Ni4I2Br3F3 (Ibam); ML-r²SCAN+U+rVV10 and HSE06; high-frequency dielectric constant ε∞ 4.00